Estimated by a model fitted to DFT

Q: What does ML-estimated HSE06 give for the nearest-neighbour configuration of an empty O lattice site and substitutional N on the O site in o-HfO2 (Pca21)?
A: The charge-conserving binding energy for N_O(-1) + v_O(0) → N_O–v_O(-1) is 0.12 eV.